Task: estimate the ML-r²SCAN with HSE06's shift result for amorphous 52SrO-48ZrO2 (mol%) (remark: a learned potential made the glass; this method failed a lab check).
Answer: estimated E_Tauc 5.18 eV

Q: What does ML-r²SCAN with HSE06's shift give for amorphous 72.3SiO2-23SrO-4.7K2O (mol%) (remark: a learned potential made the glass; this method failed a lab check)?
A: The estimated E_Tauc is 6.25 eV.

Q: What does ML-r²SCAN with HSE06's shift give for a-Nb25Zn34Mg34Te7 (remark: a learned potential made the glass; this method failed a lab check)?
A: The estimated E_Tauc is 2.28 eV.

Q: What does ML-r²SCAN with HSE06's shift give for a-As21Ga31S48 (remark: a learned potential made the glass; this method failed a lab check)?
A: The estimated E_Tauc is 1.89 eV.

Task: estimate the ML-r²SCAN with HSE06's shift result for amorphous 77.4SnO2-19In2O3-3.6PbO (mol%) (remark: a learned potential made the glass; this method failed a lab check).
Answer: estimated E_Tauc 2.15 eV

Task: estimate the ML-r²SCAN with HSE06's shift result for amorphous La47Ga30W13Si10 oxide (remark: a learned potential made the glass; this method failed a lab check).
Answer: estimated E_Tauc 4.55 eV

Task: estimate the ML-r²SCAN with HSE06's shift result for amorphous Ti52Ga39Ge9 oxide (remark: a learned potential made the glass; this method failed a lab check).
Answer: estimated E_Tauc 4.22 eV

Task: estimate the ML-r²SCAN with HSE06's shift result for a-Sn50Te20Se30 (remark: a learned potential made the glass; this method failed a lab check).
Answer: estimated E_Tauc 0.55 eV

Q: What does ML-r²SCAN with HSE06's shift give for a-HfBON (31.5 at.% Hf, 6.9 at.% B, 38.2 at.% O and 23.4 at.% N) (remark: a learned potential made the glass; this method failed a lab check)?
A: The estimated E_Tauc is 3.61 eV.

Task: estimate the ML-r²SCAN with HSE06's shift result for Sb14In3Hf83 amorphous alloy (remark: a learned potential made the glass; this method failed a lab check).
Answer: estimated E_Tauc 2.58 eV

Task: estimate the ML-r²SCAN with HSE06's shift result for amorphous 78WO3-22SiO2 (mol%) (remark: a learned potential made the glass; this method failed a lab check).
Answer: estimated E_Tauc 4.07 eV

Q: What does ML-r²SCAN with HSE06's shift give for a-Ti0.45Pb0.3Si0.25O1.236N0.309 (remark: a learned potential made the glass; this method failed a lab check)?
A: The estimated E_Tauc is 3.37 eV.

Q: What does ML-r²SCAN with HSE06's shift give for amorphous 50.3SiO2-38HfO2-11.7Nb2O5 (mol%) (remark: a learned potential made the glass; this method failed a lab check)?
A: The estimated E_Tauc is 4.62 eV.

Task: estimate the ML-r²SCAN with HSE06's shift result for amorphous 67CaO-11.7Al2O3-21.2SiO2 (mol%) (remark: a learned potential made the glass; this method failed a lab check).
Answer: estimated E_Tauc 5.48 eV

Task: estimate the ML-r²SCAN with HSE06's shift result for amorphous Al75Bi25 oxide (remark: a learned potential made the glass; this method failed a lab check).
Answer: estimated E_Tauc 4.11 eV

Task: estimate the ML-r²SCAN with HSE06's shift result for amorphous 81.7HfO2-15.4Y2O3-3La2O3 (mol%) (remark: a learned potential made the glass; this method failed a lab check).
Answer: estimated E_Tauc 5.50 eV

Q: What does ML-r²SCAN with HSE06's shift give for Si24Sb9Ta67 amorphous alloy (remark: a learned potential made the glass; this method failed a lab check)?
A: The estimated E_Tauc is 2.83 eV.

Q: What does ML-r²SCAN with HSE06's shift give for a-Hf0.94Bi0.06O0.826N0.763 (remark: a learned potential made the glass; this method failed a lab check)?
A: The estimated E_Tauc is 3.11 eV.

Q: What does ML-r²SCAN with HSE06's shift give for amorphous 50HfO2-35MgO-15TiO2 (mol%) (remark: a learned potential made the glass; this method failed a lab check)?
A: The estimated E_Tauc is 4.43 eV.

Task: estimate the ML-r²SCAN with HSE06's shift result for amorphous Sr60B23Ti17 oxide (remark: a learned potential made the glass; this method failed a lab check).
Answer: estimated E_Tauc 4.74 eV

Task: estimate the ML-r²SCAN with HSE06's shift result for a-Hf0.83Al0.17O1.489N0.284 (remark: a learned potential made the glass; this method failed a lab check).
Answer: estimated E_Tauc 4.19 eV

Q: What does ML-r²SCAN with HSE06's shift give for a-Si0.94La0.06O1.047N0.615 (remark: a learned potential made the glass; this method failed a lab check)?
A: The estimated E_Tauc is 5.24 eV.

Q: What does ML-r²SCAN with HSE06's shift give for a-Ge0.47Si0.36Hf0.17O1.405N0.396 (remark: a learned potential made the glass; this method failed a lab check)?
A: The estimated E_Tauc is 4.28 eV.

Task: estimate the ML-r²SCAN with HSE06's shift result for amorphous Ge70Ca18Si12 oxide (remark: a learned potential made the glass; this method failed a lab check).
Answer: estimated E_Tauc 4.64 eV